A fitted model's guesses for possibly hypothetical materials (not simulated directly):

ML-r²SCAN run on SrNi28Zn22Ga5 [C2/m] finished: estimated band gap = 0.0 eV
ML-r²SCAN run on Mg3In12Fe26Co2Ir9 [R3m] finished: estimated band gap = 0.0 eV